Values estimated by a neural network for possibly hypothetical materials (not simulated directly).

Compound & Symmetry & Case & Theory & Remark & Result \\
\hline
AlAs$_{7}$Bi$_{6}$ & Cm & - & ML-r2SCAN+rVV10 & - & heat of formation -0.06 eV/atom \\
Li14ZnCu3AgAu3 & C2/m & - & ML-r²SCAN & - & bulk elastic modulus 39.1 GPa \\
β-Ga$_{1.75}$In$_{0.25}$O$_{3}$/β-AlGaO$_{3}$ interface on β-Al$_{1.25}$In$_{0.5}$Ga$_{0.25}$O$_{3}$(010) & - & - & an ML model of a dielectric-dependent hybrid + SOC & this method failed a lab check & barrier height for electrons going from β-In$_{0.25}$Ga$_{1.75}$O$_{3}$ to β-AlGaO$_{3}$ 1.29 eV \\
Br$_{3}$Cl$_{9}$F$_{4}$Fe$_{8}$ & P$\bar{1}$ & - & ML-r2SCAN+U+rVV10 & - & hole eff. mass 20.7 m0 \\
CuAlO2 & P63/mmc & interstitial H & ML-DD-RSH-CAM & further charges may be stable & acceptor level (1-/0) above E$_{v}$ 3.02 eV \\
a-Ge$_{36}$Sb$_{21}$Te$_{35}$S$_{8}$ & - & - & ML-r2SCAN+rVV10 & a learned potential made the glass & volumetric mass density 5.44 g/cm³ \\
PtTa$_{5}$Zr$_{2}$ & C2/m & - & ML-r²SCAN & - & plasma frequency 3.97 eV \\
a-(Ta$_{2}$O$_{5}$)$_{0.471}$(HfO$_{2}$)$_{0.529}$ & - & - & ML-r2SCAN+rVV10 & a learned potential made the glass & volumetric mass density 8.20 g/cm³ \\
β-Ga$_{1.25}$Al$_{0.75}$O$_{3}$/β-In$_{0.25}$Al$_{0.75}$GaO$_{3}$ interface on β-Ga$_{2}$O$_{3}$(010) & - & - & an ML model of a dielectric-dependent hybrid + SOC & this method failed a lab check & barrier height for electrons going from β-Al$_{0.75}$Ga$_{1.25}$O$_{3}$ to β-Al$_{0.75}$In$_{0.25}$GaO$_{3}$ -0.26 eV \\
a-Ba$_{0.57}$P$_{0.43}$O$_{0.521}$N$_{0.749}$ & - & - & ML-r²SCAN & a learned potential made the glass & dielectric constant κ (static) 13.7 \\
Cs$_{2}$NaNd$_{3}$Se$_{12}$ & R$\bar{3}$m & - & ML-r²SCAN & - & hole eff. mass 1.20 m0 \\
Si$_{2}$N$_{2}$O(110) with a CuS(0001) overlayer, coincidence cell 3 & - & - & ML-r2SCAN+rVV10 & this method failed a lab check & separation work 1.24 J/m^2 \\
BaInNb$_{6}$O$_{12}$ & P1 & v$_{O}$ center & ML-r2SCAN with HSE06 band edges & further charges may be stable & donor level (0/1+) above E$_{v}$ 0.51 eV \\
AlBaLaO$_{7}$Zn$_{3}$ & P6$_{3}$mc & - & ML-r²SCAN & - & effective mass of electrons 0.41 m0 \\
SnO2-terminated BaSnO$_{3}$(001) (cubic perovskite type) covered by Mg(0001) & - & - & ML-r2SCAN+rVV10 & this method failed a lab check & ideal work of separation (W$_{sep}$) 2.20 J/m^2 \\
C$_{2}$H$_{7}$B$_{7}$As$_{2}$IBr & P2$_{1}$/c & - & ML-HSE06 & - & estimated band-gap energy 3.79 eV \\
CeN$_{2}$Th$_{2}$Zr$_{3}$ & R$\bar{3}$m & - & ML-r²SCAN & - & estimated band-gap energy 0.00 eV \\
Co$_{77}$Nb$_{23}$ metallic glass & - & - & ML-r²SCAN & a learned potential made the glass; the modulus is about 15% above a fully relaxed glass's & Young's modulus of elasticity 158 GPa \\
Cr1 La1 O6 Te1 & P$\bar{3}$1c & migration of the O vacancy, ion charge: -2, path: the easiest & ML-r2SCAN on a learned potential's paths & - & migration barrier 1.02 eV \\
CrNiSc & P-62m & - & ML-r²SCAN & - & plasma frequency 2.18 eV \\
O$_{6}$Ra$_{2}$SiTi & P6$_{3}$/mmc & - & ML-r²SCAN & - & electronic contribution to the dielectric constant from r2SCAN 4.48 \\
Sc4Ni3Zn & Fmmm & - & ML-r²SCAN & - & bulk elastic modulus 103 GPa \\
Y$_{3}$Si$_{5}$/ZnO(10$\bar{1}$0) contact & - & - & ML-r2SCAN with HSE06 band edges & this method failed a lab check & n-type Schottky barrier -0.36 eV \\
a-Y$_{0.6}$Lu$_{0.4}$O$_{1.5}$/1L-WS$_{2}$ interface & - & - & ML-r2SCAN with hybrid band edges & a learned potential made the glass; this method failed a lab check & conduction band discontinuity (barrier for electrons) 3.07 eV \\